Estimates for ideal, clean interfaces

formula & functional & remark & work of separation [J/m²] \\
\hline
tetragonal TiAl (001) grown on hexagonal MoS$_2$ (0001) & estimated r2SCAN+rVV10 & this method failed a lab check: work of separation & 2.56 \\
hexagonal Zr (0001) grown on tetragonal NbPd$_3$ (112) & estimated r2SCAN+rVV10 & - & 4.18 \\
rhombohedral Ti$_2$O$_3$ (01-12) grown on cubic NbRh$_3$ (110) & estimated r2SCAN+rVV10 & - & 2.66 \\
Fd-3m LuIr2(111) on Fm-3m Pd(111) & estimated r2SCAN+rVV10 & - & 4.31 \\
Fd-3m HfMo2(111) on Fm-3m YB12(111) & estimated r2SCAN+rVV10 & - & 8.05 \\
cubic NbC (100) grown on cubic InTe (111) & estimated r2SCAN+rVV10 & - & 0.91 \\
orthorhombic CoB (001) grown on orthorhombic GdAlO$_3$ (110) & estimated r2SCAN+rVV10 & this method failed a lab check: work of separation & 1.89 \\
cubic ZrRh$_3$ (111) grown on orthorhombic IrSi (010) & estimated r2SCAN+rVV10 & - & 4.3 \\
cubic TmIn$_3$ (110) grown on tetragonal NbAs (001) & estimated r2SCAN+rVV10 & - & 2.92 \\
Immm Nb3B4(001) on P-3m1 SnSe2(0001) & estimated r2SCAN+rVV10 & this method failed a lab check: work of separation & 3 \\
4H SiC (10-10) grown on tetragonal Ba$_2$CaWO$_6$ (101) & estimated r2SCAN+rVV10 & - & 2.2 \\
TaN (10-11) (P-62m) grown on cubic K (100) & estimated r2SCAN+rVV10 & - & 0.92 \\
orthorhombic ScGe (010) grown on hexagonal Tl (0001) & estimated r2SCAN+rVV10 & - & 1.17 \\
hexagonal LaSeF (10-10) grown on orthorhombic LaOS (201) & estimated r2SCAN+rVV10 & - & 1.06 \\
cubic Li$_2$AgSb (100) grown on cubic SrTe (100) & estimated r2SCAN+rVV10 & - & 0.88 \\
tetragonal TiSb$_2$ (101) grown on hexagonal ZrB$_2$ (0001) & estimated r2SCAN+rVV10 & - & 3.38 \\
hexagonal TaB$_2$ (0001) grown on hexagonal Zn (0001) & estimated r2SCAN+rVV10 & - & 3.34 \\
trigonal HfSe$_2$ (0001) grown on orthorhombic P (010) & estimated r2SCAN+rVV10 & - & 0.3 \\
P63/mmc PtSn(10-11) on Pnma HfSi(001) & estimated r2SCAN+rVV10 & - & 3.06 \\
tetragonal NdOCl (001) grown on cubic Ge (111) & estimated r2SCAN+rVV10 & - & 0.38 \\
monoclinic Co$_2$Al$_9$ (001) grown on tetragonal MoB (001) & estimated r2SCAN+rVV10 & - & 4 \\
cubic Ag (110) grown on monoclinic Bi$_2$Se$_3$O$_{10}$ (100) & estimated r2SCAN+rVV10 & this method failed a lab check: work of separation & 0.68 \\
cubic TaN (100) grown on tetragonal KrF$_2$ (101) & estimated r2SCAN+rVV10 & this method failed a lab check: work of separation & 5.01 \\
cubic Rh$_2$P (111) grown on cubic BeS (110) & estimated r2SCAN+rVV10 & this method failed a lab check: work of separation & 0.91 \\